- Na2Ba2SrGa4F20 [P21/c]: ML-HSE06 predicted band gap Eg 8.48 eV
- SrSnO3/SrSn0.25Zr0.75O3 heterostructure, strained to KNbO3 (001): an ML model of a dielectric-dependent hybrid with spin–orbit coupling (remark: this method failed a lab check) conduction band offset ΔEc (positive if lower in SrSnO3) 2.06 eV
- V3Pt2Al2 [R-3m]: ML-r2SCAN predicted band gap Eg 0.00 eV
- KBa2Pt8 [P3m1]: ML-r2SCAN bulk resistivity at room temperature 39.7 μΩ cm
- amorphous Ge0.7Si0.3O2 on InGaAs2: ML-r²SCAN with hybrid band edges (remark: a learned potential made the glass; this method failed a lab check) ΔEc (Ge0.7Si0.3O2 minus InGaAs2) 2.44 eV
- Rb2Mo3O9(SeO3) [#173]: ML-HSE06 predicted band gap Eg 3.96 eV
- β-Ga1.75Al0.25O3/β-In0.5Al0.5GaO3 heterostructure, strained to β-Ga2O3 (−201): an ML model of a dielectric-dependent hybrid with spin–orbit coupling (remark: this method failed a lab check) valence band offset ΔEv (positive if lower in β-Al0.5In0.5GaO3) -0.42 eV
- Ca5Al2 [#72], (121) facet: ML-r2SCAN NH3 adsorption energy using the regularized-restored SCAN (r²SCAN) functional -0.83 eV